Estimates, from a fitted model

# ML-estimated volume per atom [Å³]; ML-estimated thermal conductivity [W/m·K]
Ag0.99Sb0.01 = 17.1 327
MgO0.8S0.2 = 11.1 11.5
LaCoSn = 23 2.21
FePH5CO7 = 9.6 1.71
K2GeH2Cl4O = 22 0.68
Mg5As3O12F = 11.4 3.47
Pd3In4 = 19.1 52
LiH4SeNS4 = 16.2 1.13
Tb4NiAg = 25 2.33
Rb2Ga2GeS6 = 26 1.07
Li3Sr3Zn4N4 = 15.0 6.5
C8H8P4O = 12.6 3.53
Ca2P2O2Se3 = 21 1.62
Li4H3ClO3 = 11.3 4.41
NdSrMgSbO6 [P2_1/c] = 12.7 2.76
K2Ni2B12O21 = 10.9 4.29
Mg3InN = 16.5 15.4
ZnBP2HPbO9 = 11.2 1.29
C4MoH12Br4O2 = 13.1 1.56
Ca2Zn0.04Ni0.96N2 = 15.7 5.4
NaTi8CoH3C5O2 = 10.1 13.5
HoAgS1.84O0.16 = 21 0.80
HC2I3O2 = 23 1.61
BiMn3Ga4O12 = 10.6 2.96